Properties predicted by machine learning for materials that may not exist (not simulated directly):

| Formula | Theory | Remark | ε(0) |
|---|---|---|---|
| 22.1Al₂O₃·34.5WO₃·15.9La₂O₃·27.6ZrO₂ glass | ML-r2SCAN | a learned potential made the glass | 15.4 |
| Si₀.₉₂Mg₀.₀₈O₀.₇₆₈N₀.₇₆₈ glass | ML-r2SCAN | a learned potential made the glass | 6.73 |
| 71TiO₂·23HfO₂·6ZrO₂ glass | ML-r2SCAN | a learned potential made the glass | 27.2 |
| Hf₀.₃₉La₀.₃₅Zr₀.₂₆O₀.₇₆₅N₀.₇₀₆ glass | ML-r2SCAN | a learned potential made the glass | 26.0 |
| Ge₀.₅₂Hf₀.₄₈O₁.₆₆N₀.₂₂₆ glass | ML-r2SCAN | a learned potential made the glass | 13.4 |
| amorphous Mg34Al33C19Zr14 oxynitride with 38% N | ML-r2SCAN | a learned potential made the glass | 12.1 |
| amorphous La88Si8Co4 oxide | ML-r2SCAN | a learned potential made the glass | 25.0 |
| Si₆₈N₃₂ glass (2.385 g/cc) | ML-r2SCAN | a learned potential made the glass | 13.0 |